an ML model of a dielectric-dependent hybrid + spin-orbit coupling predicts that the junction between β-(Al$_{x}$Ga$_{1-x}$)$_{2}$O$_{3}$ (x = 0.25) and β-Al$_{1.25}$In$_{0.25}$Ga$_{0.5}$O$_{3}$, (010) orientation, at the in-plane lattice constant of β-Al$_{0.75}$In$_{0.25}$GaO$_{3}$ (remark: this method failed a lab check) has a CBM of the second layer relative to the first layer of 0.26 eV. an ML model of a dielectric-dependent hybrid + spin-orbit coupling gives Ba0.5Ca0.5TiO3/K0.5Na0.5NbO3 on Ba0.5Ca0.5TiO3(001) (remark: this method failed a lab check) a CBM of the second layer relative to the first layer of -0.48 eV. an ML model of a dielectric-dependent hybrid + spin-orbit coupling predicts that the junction between KNbO$_{3}$ and Sr$_{0.5}$Ca$_{0.5}$Sn$_{0.25}$Ti$_{0.75}$O$_{3}$, (001) orientation, at the in-plane lattice constant of LaAl$_{0.75}$Ga$_{0.25}$O$_{3}$ (remark: this method failed a lab check) has a CBM of the second layer relative to the first layer of 1.02 eV. an ML model of a dielectric-dependent hybrid + spin-orbit coupling gives the junction between β-Ga$_{2}$O$_{3}$ and β-(Al$_{x}$Ga$_{1-x}$)$_{2}$O$_{3}$ (x = 0.75), (001) orientation, at the in-plane lattice constant of β-Al$_{1.25}$In$_{0.25}$Ga$_{0.5}$O$_{3}$ (remark: this method failed a lab check) a CBM of the second layer relative to the first layer of 1.34 eV. an ML model of a dielectric-dependent hybrid + spin-orbit coupling predicts that the junction between β-Al$_{1.25}$In$_{0.5}$Ga$_{0.25}$O$_{3}$ and β-(Al$_{x}$Ga$_{1-x}$)$_{2}$O$_{3}$ (x = 0.375), (010) orientation, at the in-plane lattice constant of β-Al$_{0.5}$Ga$_{1.5}$O$_{3}$ (remark: this method failed a lab check) has a CBM of the second layer relative to the first layer of 0.45 eV. an ML model of a dielectric-dependent hybrid + spin-orbit coupling gives β-Al1.25In0.5Ga0.25O3/β-Al1.25In0.25Ga0.5O3 on β-Ga2O3(010) (remark: this method failed a lab check) a CBM of the second layer relative to the first layer of 0.36 eV. an ML model of a dielectric-dependent hybrid + spin-orbit coupling predicts that SrSnO3/NaTaO3 on CaSnO3(001) (remark: this method failed a lab check) has a CBM of the second layer relative to the first layer of 0.08 eV. an ML model of a dielectric-dependent hybrid + spin-orbit coupling gives the junction between β-(Al$_{x}$Ga$_{1-x}$)$_{2}$O$_{3}$ (x = 0.125) and β-Al$_{x}$In$_{1-x}$GaO$_{3}$ (x = 0.5), (010) orientation, at the in-plane lattice constant of β-Al$_{0.25}$Ga$_{1.75}$O$_{3}$ (remark: this method failed a lab check) a CBM of the second layer relative to the first layer of -0.40 eV. an ML model of a dielectric-dependent hybrid + spin-orbit coupling predicts that PbSnO3/KTa0.5Nb0.5O3 on AgNbO3(001) (remark: this method failed a lab check) has a CBM of the second layer relative to the first layer of -0.47 eV. an ML model of a dielectric-dependent hybrid + spin-orbit coupling predicts that the junction between β-(Al$_{x}$Ga$_{1-x}$)$_{2}$O$_{3}$ (x = 0.75) and β-AlGaO$_{3}$, ($\bar{2}$01) orientation, at the in-plane lattice constant of β-Al$_{0.5}$Ga$_{1.5}$O$_{3}$ (remark: this method failed a lab check) has a CBM of the second layer relative to the first layer of -0.39 eV. an ML model of a dielectric-dependent hybrid + spin-orbit coupling gives LaInO3/Sr0.5Pb0.5TiO3 on LaAl0.5Ga0.5O3(001) (remark: this method failed a lab check) a CBM of the second layer relative to the first layer of -1.70 eV. an ML model of a dielectric-dependent hybrid + spin-orbit coupling gives the junction between Sr$_{x}$Ca$_{1-x}$SnO$_{3}$ (x = 0.5) and CaSnO$_{3}$, (001) orientation, at the in-plane lattice constant of Sr$_{0.5}$Pb$_{0.5}$Zr$_{0.5}$Ti$_{0.5}$O$_{3}$ (remark: this method failed a lab check) a CBM of the second layer relative to the first layer of 0.10 eV. an ML model of a dielectric-dependent hybrid + spin-orbit coupling predicts that the junction between LaAl$_{x}$In$_{1-x}$O$_{3}$ (x = 0.25) and La$_{0.5}$Bi$_{0.5}$Sc$_{0.5}$In$_{0.5}$O$_{3}$, (001) orientation, at the in-plane lattice constant of KTaO$_{3}$ (remark: this method failed a lab check) has a CBM of the second layer relative to the first layer of -0.68 eV. an ML model of a dielectric-dependent hybrid + spin-orbit coupling gives β-AlGaO3/β-Al0.75In0.25GaO3 on β-In0.25Ga1.75O3(010) (remark: this method failed a lab check) a CBM of the second layer relative to the first layer of -0.50 eV. an ML model of a dielectric-dependent hybrid + spin-orbit coupling predicts that the junction between β-Al$_{x}$In$_{1-x}$GaO$_{3}$ (x = 0.75) and β-Al$_{x}$In$_{1-x}$GaO$_{3}$ (x = 0.5), (001) orientation, at the in-plane lattice constant of β-Ga$_{2}$O$_{3}$ (remark: this method failed a lab check) has a CBM of the second layer relative to the first layer of -0.47 eV. an ML model of a dielectric-dependent hybrid + spin-orbit coupling predicts that the junction between K$_{x}$Na$_{1-x}$SbO$_{3}$ (x = 0.5) and Sr$_{0.5}$Ca$_{0.5}$Hf$_{0.25}$Sn$_{0.75}$O$_{3}$, (001) orientation, at the in-plane lattice constant of Ba$_{0.5}$Pb$_{0.5}$SnO$_{3}$ (remark: this method failed a lab check) has a CBM of the second layer relative to the first layer of 3.10 eV. an ML model of a dielectric-dependent hybrid + spin-orbit coupling gives the junction between CaSnO$_{3}$ and BaSnO$_{3}$, (001) orientation, at the in-plane lattice constant of LSAT (remark: this method failed a lab check) a CBM of the second layer relative to the first layer of -1.37 eV. an ML model of a dielectric-dependent hybrid + spin-orbit coupling gives Ba0.5Ca0.5Zr0.5Hf0.5O3/SrZrO3 on KTaO3(001) (remark: this method failed a lab check) a CBM of the second layer relative to the first layer of 0.09 eV. an ML model of a dielectric-dependent hybrid + spin-orbit coupling gives the junction between Sr$_{0.5}$Ca$_{0.5}$Hf$_{0.5}$Sn$_{0.5}$O$_{3}$ and LaGa$_{x}$Sc$_{1-x}$O$_{3}$ (x = 0.25), (001) orientation, at the in-plane lattice constant of PrScO$_{3}$ (remark: this method failed a lab check) a CBM of the second layer relative to the first layer of 0.35 eV. an ML model of a dielectric-dependent hybrid + spin-orbit coupling predicts that the junction between BaTiO$_{3}$ and Ba$_{x}$Pb$_{1-x}$SnO$_{3}$ (x = 0.5), (001) orientation, at the in-plane lattice constant of Ca$_{0.5}$Pb$_{0.5}$HfO$_{3}$ (remark: this method failed a lab check) has a CBM of the second layer relative to the first layer of -0.26 eV. an ML model of a dielectric-dependent hybrid + spin-orbit coupling predicts that Ba0.5Pb0.5Zr0.5Ge0.5O3/CaSnO3 on KTaO3(001) (remark: this method failed a lab check) has a CBM of the second layer relative to the first layer of -0.69 eV. an ML model of a dielectric-dependent hybrid + spin-orbit coupling gives the junction between β-Al$_{1.25}$In$_{0.25}$Ga$_{0.5}$O$_{3}$ and β-(Al$_{x}$Ga$_{1-x}$)$_{2}$O$_{3}$ (x = 0.625), (001) orientation, at the in-plane lattice constant of β-AlGaO$_{3}$ (remark: this method failed a lab check) a CBM of the second layer relative to the first layer of 0.54 eV. an ML model of a dielectric-dependent hybrid + spin-orbit coupling predicts that the junction between PbTiO$_{3}$ and BiSc$_{x}$Lu$_{1-x}$O$_{3}$ (x = 0.5), (001) orientation, at the in-plane lattice constant of Ba$_{0.5}$Pb$_{0.5}$HfO$_{3}$ (remark: this method failed a lab check) has a CBM of the second layer relative to the first layer of 1.04 eV. an ML model of a dielectric-dependent hybrid + spin-orbit coupling gives PbZrO3/BaTiO3 on SrTiO3(001) (remark: this method failed a lab check) a CBM of the second layer relative to the first layer of -0.60 eV. an ML model of a dielectric-dependent hybrid + spin-orbit coupling predicts that SrZrO3/PbZr0.25Sn0.75O3 on La0.5Bi0.5InO3(001) (remark: this method failed a lab check) has a CBM of the second layer relative to the first layer of -1.45 eV. an ML model of a dielectric-dependent hybrid + spin-orbit coupling predicts that K0.5Ag0.5TaO3/BiGaO3 on AgNbO3(001) (remark: this method failed a lab check) has a CBM of the second layer relative to the first layer of 0.32 eV. an ML model of a dielectric-dependent hybrid + spin-orbit coupling predicts that the junction between PbSnO$_{3}$ and AgTaO$_{3}$, (001) orientation, at the in-plane lattice constant of SrSn$_{0.75}$Ti$_{0.25}$O$_{3}$ (remark: this method failed a lab check) has a CBM of the second layer relative to the first layer of 0.20 eV. an ML model of a dielectric-dependent hybrid + spin-orbit coupling predicts that the junction between BaTiO$_{3}$ and K$_{x}$Na$_{1-x}$NbO$_{3}$ (x = 0.5), (001) orientation, at the in-plane lattice constant of NdGaO$_{3}$ (remark: this method failed a lab check) has a CBM of the second layer relative to the first layer of -0.45 eV. an ML model of a dielectric-dependent hybrid + spin-orbit coupling predicts that SrZr0.5Hf0.5O3/LaInO3 on PrScO3(001) (remark: this method failed a lab check) has a CBM of the second layer relative to the first layer of -0.54 eV. an ML model of a dielectric-dependent hybrid + spin-orbit coupling predicts that β-Al1.5Ga0.5O3/β-Al0.25In0.25Ga1.5O3 on β-AlIn0.25Ga0.75O3(001) (remark: this method failed a lab check) has a CBM of the second layer relative to the first layer of -1.31 eV. an ML model of a dielectric-dependent hybrid + spin-orbit coupling gives the junction between β-(Al$_{x}$In$_{1-x}$)$_{2}$O$_{3}$ (x = 0.75) and β-(Al$_{x}$Ga$_{1-x}$)$_{2}$O$_{3}$ (x = 0.75), (001) orientation, at the in-plane lattice constant of β-Ga$_{2}$O$_{3}$ (remark: this method failed a lab check) a CBM of the second layer relative to the first layer of 0.44 eV. an ML model of a dielectric-dependent hybrid + spin-orbit coupling gives SrSn0.25Ti0.75O3/SrTi0.25Ge0.75O3 on LSAT(001) (remark: this method failed a lab check) a CBM of the second layer relative to the first layer of 0.55 eV.